1. ScNiPd2 [Pmmn]: ML-DFT-r2SCAN lowest bare plasma energy over all polarisations 3.12 eV